Surrogate-model predictions

[estimated HSE06] baddeleyite-type hafnia, Ca_Hf-Na_Hf complex (remark: shallow levels aren't counted): (0/-) acceptor level above the valence band = 0.88 eV
[ML-predicted r2SCAN] 4H-silicon carbide, Mn–vacancy pair moving on the Si sublattice, q=+1: migration barrier = 5.45 eV
[surrogate HSE06] wurtzite gallium nitride [P6₃mc], Mn_Ga-Niᵢ complex: Eb (positive = bound) for neutral defects = 1.57 eV
[ML-estimated HSE06] baddeleyite (zirconium dioxide), Ag_Zr-Sr_Zr complex: Eb (positive = bound) for Ag_Zr²⁻ + Sr_Zr²⁻ -> (Ag_Zr-Sr_Zr)⁴⁻ = -0.22 eV